Estimates, from a fitted model

# ML-estimated bulk modulus B [GPa]; ML-estimated θ_D [K]; ML-estimated highest optical phonon frequency [cm⁻¹]; ML-estimated volume per atom [Å³]
AuCu3O2: 105 152 606 13.9
Rb₂B₆H₁₂W₃O₁₁: 27.0 284 2836 11.7
K₃Ca₃Ho₄C₂F₁₃: 63 349 648 16.2
Al0.89Se0.25B1.75: 134 744 930 10.6
monoclinic potassium yttrium oxide KY₃O₆ (P2/m, no. 10): 117 433 650 14.7
Hf-Co compound HfCo₃: 179 322 243 12.9
B₀.₉C₀.₁N₀.₆₇: 208 1205 1425 8.2
Ir2Sn3Ni3: 171 280 262 15.9
CsGaSiO₄: 46.7 327 1032 16.7
Si₀.₈₆Sn₀.₁₄: 87 481 503 22
cubic sodium indium gallium oxide NaInGa₄O₈ (F4̄3m, no. 216): 135 439 772 11.8
monoclinic FeN₀.₈₅Br₀.₁₅O₄ (P2₁/c, no. 14): 40.5 335 1438 13.2
hexagonal MnCoPRu (P6₃/mmc, no. 194): 191 375 393 12.2
hexagonal indium gallium phosphide In₀.₅₉Ga₀.₄₁P (P6₃mc, no. 186): 76 343 368 23
MgNb2S6: 49.7 292 422 20
Mg₀.₉₇₅Al₀.₀₉₃₈Fe₀.₀₀₈₂Si₀.₉₂₂O₂.₉₇₄: 156 796 1035 10.2